Estimates, from a fitted model

For each compound: ML-estimated band gap [eV]; ML-estimated shear modulus [GPa]; ML-estimated thermal conductivity [W/(m K)]; ML-estimated heat of formation [eV/atom]
Sc₀.₇₇Ga₀.₂₃CuTe₂ (I4̄2d, #122) 0.69 23 1.70 -0.76
Sm₂O₂.₅₅S₀.₄₅ (C2/m, #12) 4.3 63 4.43 -3.77
TlSbS3 (P212121) 1.8 12 0.77 -0.27
ZrS₁.₆Se₀.₄ 1.6 26 5.9 -1.72
Rb₂Pt₀.₉₂Ni₀.₀₈F₆ (P3̄m1, #164) 3.0 13 1.18 -2.36
Ca3MnV2O9 2.1 41 2.38 -2.91
EuZnGeSe₁.₆Te₂.₄ 1.4 17 0.86 -0.91
BaGe2As1.88Sb0.12 0.74 29 1.71 -0.57
MgGeTeO₆ (P6̄c2, #188) 4.4 76 8.0 -1.92
Li₀.₀₁In₀.₉₉Br 2.1 8 0.57 -0.73
AgMgNdTe₃ 1.3 21 0.80 -1.07
BaH4Pb2(ClO2)2 4.1 14 0.80 -1.50
KSbSe2O7 4.3 20 2.04 -1.37
Al₅TlTe₇ 1.8 13 1.18 -0.59
K₂SnI₃.₁₉Cl₂.₈₁ 1.9 5.6 0.54 -1.28
Ta2Sr4Si6O21 5.6 53 1.65 -3.28